| formula | symmetry | method | plasma frequency [eV] |
|---|---|---|---|
| Hf6RuSi2 | P-62m | ML-r2SCAN meta-GGA | 3.45 |